| Compound | Space group | Functional | Predicted electronic band gap [eV] |
|---|---|---|---|
| As4BiTe3 | P1 | ML-r2SCAN+rVV10 | 0.04 |
| InTiMgBr4Cl | P-1 | ML-r2SCAN+rVV10 | 0.97 |
| V7Ba4As12S3 | P4_332 | ML-r2SCAN+rVV10 | 0.00 |
| intermetallic Ca3LaAu2 | P2_1/m | ML-r2SCAN | 0.00 |
| lanthanum zinc nickel hydride (La2Zn3Ni3H) | P4/mbm | ML-r2SCAN | 0.00 |
| hafnium tungsten telluride (HfW4Te8) | F-43m | ML-r2SCAN+rVV10 | 0.79 |
| BaSr3Mg2 | P4mm | ML-r2SCAN | 0.00 |
| intermetallic MgZn2Ir18Au3 | P2_1 | ML-r2SCAN | 0.00 |
| intermetallic Mg3Ir2In7 | C2/c | ML-r2SCAN | 0.00 |
| lithium yttrium plutonium telluride (Li2YPuTe4) | P2/m | ML-r2SCAN+rVV10 | 0.57 |
| AgGaP2Bi4 | I-42m | ML-r2SCAN+rVV10 | 0.00 |
| Mg3TiO4 | P-3m1 | ML-r2SCAN+U | 1.04 |